1. O₈RbSb₃ [C2/c, no. 15]: ML-HSE06 (remark: without LO-TO splitting) highest zone-center phonon frequency 856 cm⁻¹
2. Y₂C/CdS(0001̄) Schottky contact: ML-r2SCAN interface energy -3.32 J/m²
3. La₂SiO₅(100)/Sn(100) interface: ML-r2SCAN+rVV10 (remark: this method failed a lab check) work of separation 0.70 J/m²
4. B₂CaO₆Te [P1, no. 1]: ML-r2SCAN formation energy -2.31 eV per atom